# ML estimates

ML-r2SCAN+rVV10 run on K2Y2ZrSe6 (#12) finished: mean electron effective mass = 0.8 m_e
ML-r2SCAN+rVV10 run on Bi2TeO6(111) (Cmce) deposited on PtS2(0001) (P-3m1) (remark: this method failed a lab check) finished: work of separation = 0.4 J/m²
ML-r2SCAN run on La2TmCdRu2 (110) (#119) finished: work function = 3.0 eV
ML-r2SCAN+rVV10 with HSE06 band edges run on Ba2Nb5O9(001) (P4/mmm)/Ca3VN3(010) (Cmcm) interface (remark: this method failed a lab check) finished: electron barrier = 0.8 eV
ML-HSE06 run on Na2Mn3O4 (013) (#71), from the bulk band edges finished: ionization energy = 3.6 eV
ML-HSE06 run on amorphous Ge18S82 (remark: a learned potential made the glass) finished: estimated gap without tail states = 3.2 eV
ML-r2SCAN+rVV10 with HSE06 band edges run on ZnTe(100) (F-43m) covered by ZnS(100) (F-43m), coincidence cell 2 finished: valence offset (film less substrate) = -1.2 eV
ML-HSE06 run on Na5MnS4 (#59), native Mn interstitial (Mn(i)) (remark: further charges may be stable) finished: transition level above valence band (+1/0) = 1.4 eV
ML-r2SCAN run on Mg2ZrO4 (#15) finished: estimated band gap = 4.7 eV
ML-r2SCAN run on LaAu2Zr (#123) finished: plasma frequency = 4.5 eV
ML-HSE06 run on HgS (P63/mmc) (remark: without LO-TO splitting) finished: highest zone-center phonon frequency = 305 cm-1
ML-r2SCAN with HSE06's shift run on amorphous Ta59Al24Hf17 oxide (remark: a learned potential made the glass; this method failed a lab check) finished: estimated Tauc gap = 4.8 eV